ML-r2SCAN predicts that Ba<sub>2</sub>SrAl<sub>2</sub>N<sub>4</sub> (Pnn2, orthorhombic) has an ε<sub>elec</sub> from r2SCAN of 5.67.

ML-r2SCAN and HSE06 gives KBa<sub>5</sub>SiAsO<sub>2</sub> (Pmn2<sub>1</sub>, orthorhombic) an optical permittivity ε<sub>opt</sub> of 8.2.

ML-HSE06 gives samarium(III) oxide (P-3m1, trigonal) an optical permittivity ε<sub>opt</sub> of 4.09.

ML-r2SCAN and r2SCAN+rVV10 gives Cs2AgLuCl6 (Fm-3m) an optical permittivity ε<sub>opt</sub> of 3.07.

ML-HSE06 predicts that KCu(HCO<sub>2</sub>)<sub>3</sub> (P6<sub>3</sub>22, hexagonal) has an optical permittivity ε<sub>opt</sub> of 2.41.

ML-r2SCAN predicts that Cs<sub>2</sub>Cd<sub>2</sub>Te<sub>2</sub>Se (C2/m, monoclinic) has an ε<sub>elec</sub> from r2SCAN of 5.12.

ML-HSE06 predicts that Ba<sub>2</sub>V<sub>3</sub>Mo<sub>3</sub>As<sub>6</sub>O<sub>29</sub> (P-1, triclinic) has an optical permittivity ε<sub>opt</sub> of 3.81.

ML-r2SCAN+U and HSE06 predicts that CrNiAsO<sub>6</sub> (P-1, triclinic) has an optical permittivity ε<sub>opt</sub> of 7.28.

ML-HSE06 gives Cs5K3MnCuPd3S10 (Fddd) an optical permittivity ε<sub>opt</sub> of 5.13.

ML-r2SCAN and HSE06 predicts that rubidium tetrafluoroberyllate (Pnma, orthorhombic) has an optical permittivity ε<sub>opt</sub> of 1.97.

ML-r2SCAN and r2SCAN+rVV10 gives MgGa<sub>2</sub>HgBi<sub>2</sub>S<sub>8</sub> (Imma, orthorhombic) an optical permittivity ε<sub>opt</sub> of 8.5.

ML-HSEsol gives AlVO4 (P2/c) an optical permittivity ε<sub>opt</sub> of 5.46.

ML-HSE06 predicts that Ta<sub>3</sub>V<sub>4</sub>SbO<sub>20</sub> (R-3m, rhombohedral) has an optical permittivity ε<sub>opt</sub> of 3.84.

ML-HSE06 predicts that Cu<sub>2</sub>GaInSe<sub>4</sub> (P-1, triclinic) has an optical permittivity ε<sub>opt</sub> of 7.90.

ML-r2SCAN gives potassium tetrafluoroaurate (Immm, orthorhombic) an optical permittivity ε<sub>opt</sub> of 2.40.

ML-r2SCAN+U and PBEsol+U gives ErCu3Na4O12 (Im-3) an optical permittivity ε<sub>opt</sub> of 6.69.

ML-HSE06+D3 predicts that AsTeI (R3m) has an optical permittivity ε<sub>opt</sub> of 14.8.

ML-r2SCAN gives LiCa<sub>2</sub>BiTe (P6<sub>3</sub>/mmc, hexagonal) an ε<sub>elec</sub> from r2SCAN of 7.87.

ML-r2SCAN predicts that KNaBaO<sub>2</sub> (P2<sub>1</sub>/m, monoclinic) has an ε<sub>elec</sub> from r2SCAN of 3.28.

ML-HSE06 gives LiCd<sub>2</sub>O<sub>2</sub>I (P6<sub>2</sub>22, hexagonal) an optical permittivity ε<sub>opt</sub> of 4.42.

ML-r2SCAN+U+rVV10 and HSE06 gives LiAu<sub>2</sub>F<sub>12</sub> (P-1, triclinic) an optical permittivity ε<sub>opt</sub> of 3.02.

ML-r2SCAN predicts that Lu<sub>2</sub>Mg<sub>3</sub>Co<sub>2</sub>Ag<sub>6</sub>Ge<sub>3</sub>Te<sub>14</sub> (C2/c, monoclinic) has an optical permittivity ε<sub>opt</sub> of 13.2.

ML-r2SCAN predicts that Mg<sub>2</sub>InNbN<sub>4</sub> (Pmn2<sub>1</sub>, orthorhombic) has an optical permittivity ε<sub>opt</sub> of 5.38.

ML-HSE06 gives RbLaSiO<sub>4</sub> (P2<sub>1</sub>2<sub>1</sub>2<sub>1</sub>, orthorhombic) an optical permittivity ε<sub>opt</sub> of 3.07.

ML-r2SCAN predicts that Ba<sub>4</sub>Nb<sub>2</sub>O<sub>9</sub> (P-3c1, trigonal) has an optical permittivity ε<sub>opt</sub> of 3.92.

ML-HSE06 gives MgTlBr<sub>3</sub> (P4/nmm, tetragonal) an optical permittivity ε<sub>opt</sub> of 3.98.

ML-r2SCAN+U and HSE06 predicts that Sr<sub>3</sub>Ti<sub>2</sub>MoO<sub>9</sub> (C2/m, monoclinic) has an optical permittivity ε<sub>opt</sub> of 5.73.

ML-r2SCAN gives Cs<sub>12</sub>Te<sub>3</sub>SeS<sub>4</sub> (C2, monoclinic) an ε<sub>elec</sub> from r2SCAN of 3.74.

ML-r2SCAN predicts that K2Ga2Se3 (C2/m) has an ε<sub>elec</sub> from r2SCAN of 5.23.

ML-HSE06 predicts that Dy<sub>2</sub>InSbO<sub>7</sub> (Imma, orthorhombic) has an optical permittivity ε<sub>opt</sub> of 3.83.

ML-HSE06 gives Rb<sub>5</sub>CaMgTi<sub>2</sub>F<sub>16</sub> (I4<sub>1</sub>/a, tetragonal) an optical permittivity ε<sub>opt</sub> of 2.11.

ML-r2SCAN gives Sr3SnO4 (I-43m) an optical permittivity ε<sub>opt</sub> of 4.62.